These calculated values have been blurred a little, so none is exact

approximate r2SCAN gives interstitial Li diffusion in HfZrO4 in Pc (ordered ferroelectric, charge +1) a migration barrier (along [1 0 0]) of 1.02 eV. approximate HSE06 gives one F atom in an interstitial position and the B-on-C substitution on neighbouring sites in 4H-SiC (remark: B_C–F_i(+4) may not be converged) an equilibrium binding energy at the valence band's top of 2.51 eV.